# Neural-network predictions for materials that may not exist (not simulated directly)

- hexagonal Ir₁₂Mg₂Si₇ (P6̄, hexagonal): ML-DFT-r2SCAN interband ε2 (5 eV) 9.5
- tetragonal PrSF (P4/nmm, tetragonal): ML-r2SCAN with spin–orbit coupling conduction spin splitting coefficient α 0.0000 eV Å